# Properties predicted by machine learning for real and hypothetical materials (not first-principles results)

ML-r2SCAN meta-GGA predicts that Zr$_{5}$Be$_{6}$InCo$_{4}$Ni$_{3}$ in P3m1, trigonal has a vibrational free energy at 1000 K of -294 meV/atom. ML-r2SCAN meta-GGA predicts that ScTi$_{3}$Al$_{2}$ in I4mm, tetragonal has a vibrational free energy at 1000 K of -316 meV/atom. ML-r2SCAN meta-GGA gives NdCo2P2 in I4/mmm a vibrational free energy at 1000 K of -313 meV/atom. ML-r2SCAN+U gives TaAgBMo$_{2}$O$_{9}$ in P$\bar{1}$, triclinic a vibrational free energy at 1000 K of -198 meV/atom. ML-r2SCAN meta-GGA gives sodium scandium pyrophosphate in P$\bar{1}$, triclinic a vibrational free energy at 1000 K of -161 meV/atom. ML-r2SCAN meta-GGA predicts that CsSi$_{2}$P$_{3}$O$_{12}$ in R$\bar{3}$c, rhombohedral has a vibrational free energy at 1000 K of -117 meV/atom. ML-r2SCAN meta-GGA predicts that AgMoHgGeS$_{4}$ in I$\bar{4}$, tetragonal has a vibrational free energy at 1000 K of -412 meV/atom. ML-r2SCAN meta-GGA gives barium sulphate in Pnnm, orthorhombic a vibrational free energy at 1000 K of -217 meV/atom. ML-r2SCAN meta-GGA predicts that Co$_{2}$SnO$_{4}$ in Ama2, orthorhombic has a vibrational free energy at 1000 K of -230 meV/atom. ML-r2SCAN+rVV10 gives Ba2SrZrIn5 in Cmc21 a vibrational free energy at 1000 K of -542 meV/atom. ML-r2SCAN meta-GGA gives Mg2Zn2CdSe5 in Amm2 a vibrational free energy at 1000 K of -421 meV/atom. ML-r2SCAN+U gives manganese(II) molybdate in P3m1, trigonal a vibrational free energy at 1000 K of -228 meV/atom. ML-r2SCAN meta-GGA predicts that CuMg$_{2}$(VO$_{4}$)$_{2}$ in P$\bar{1}$, triclinic has a vibrational free energy at 1000 K of -181 meV/atom. ML-r2SCAN+rVV10 predicts that K6Ag3AlSb4 in P63/mmc has a vibrational free energy at 1000 K of -516 meV/atom. ML-r2SCAN meta-GGA predicts that Li6Cu10Bi3 in P63/mmc has a vibrational free energy at 1000 K of -406 meV/atom. ML-r2SCAN+rVV10 gives Hg$_{2}$CrO$_{4}$ in P2/c, monoclinic a vibrational free energy at 1000 K of -315 meV/atom. ML-r2SCAN+rVV10 gives Sr4Sb2Te in I-42d a vibrational free energy at 1000 K of -523 meV/atom. ML-r2SCAN meta-GGA predicts that ScGa$_{7}$Nb$_{8}$O$_{32}$ in P2$_{1}$/c, monoclinic has a vibrational free energy at 1000 K of -191 meV/atom. ML-r2SCAN meta-GGA gives TmAsO$_{4}$ in I4$_{1}$/amd, tetragonal a vibrational free energy at 1000 K of -207 meV/atom. ML-r2SCAN meta-GGA gives zirconium monoarsenide in P6$_{3}$/mmc, hexagonal a vibrational free energy at 1000 K of -374 meV/atom. ML-r2SCAN meta-GGA predicts that Sn4Se3S5 in R3m has a vibrational free energy at 1000 K of -387 meV/atom. ML-r2SCAN meta-GGA predicts that In$_{2}$H$_{2}$B$_{2}$O$_{7}$ in C2/c, monoclinic has a vibrational free energy at 1000 K of -84 meV/atom. ML-r2SCAN meta-GGA predicts that LiLuSe$_{2}$ in P2$_{1}$/c, monoclinic has a vibrational free energy at 1000 K of -421 meV/atom. ML-r2SCAN+rVV10 predicts that InAl4Sb5 in R3m has a vibrational free energy at 1000 K of -404 meV/atom.